Surrogate-model predictions

{"compound": "monoclinic HfO2", "system": "Be_Hf-Mg_Hf pair", "method": "estimated HSE06", "remark": "shallow levels aren't counted", "CBM-referenced depth of ε(0/-1) [eV]": 4.25}